Machine-learning estimates for known or invented materials

Cd3CrSe6 (10-10) surface [#148]; ML-DFT-r2SCAN; work function 5.50 eV
OS8 [#29]; ML-r²SCAN+U; bulk modulus 8.5 GPa
amorphous As42Sb17Se41; ML-r²SCAN+D3 (remark: a learned potential made the glass); predicted gap without tail states 1.43 eV
CoGeTe [#61], Ta dopant on a Te site; ML-r²SCAN with HSE06 band edges (remark: further charges may be stable); transition level above valence band (0/-1) 0.27 eV
L12 CoPd3, cobalt–palladium anti-site defect pair, charge: 0; ML-DFT-r2SCAN; energy to exchange two nearby atoms 0.31 eV
melt-quenched amorphous Si0.75Al0.19Ti0.06O1.531N0.249; ML-DFT-HSE06 (remark: a learned potential made the glass); predicted gap with tail states 3.78 eV
EuGaNa2Sb2 [#26]; ML-DFT-HSE06; predicted band gap 0.06 eV
AsSiZnZr (001) surface [#129]; ML-DFT-r2SCAN; surface energy 0.84 J/m²
CoNbS2Te2V [#123]; ML-DFT-r2SCAN; bulk modulus 35.8 GPa
AgCu4Pt2 [#166]; ML-DFT-r2SCAN; predicted band gap 0.00 eV
B8Ni [#2]; ML-DFT-PBEsol; resistivity at 300 K 38.0 μΩ cm
In0.3125Ga0.6875As/GaAs interface grown on InP(001); ML-HSE06 + SOC (remark: this method failed a lab check); electron barrier from the first layer into the second 0.20 eV
amorphous Hf8Se92; ML-r²SCAN+rVV10 (remark: a learned potential made the glass); density 4.56 g/cm³
I-42d ZnGeP2(100)/P4/nmm Ba2OTe(001); ML-r²SCAN+rVV10 with HSE06 band edges; valence offset (film less substrate) 0.54 eV
AlBi21Na21Zn14 [#46], neutral vacancy on the Bi sublattice, Bi-rich; ML-DFT-r2SCAN; defect formation energy 0.58 eV
film of Al(001) on YVO4(110) (zircon structure); ML-r²SCAN+rVV10 with HSE06 band edges; electron barrier 0.27 eV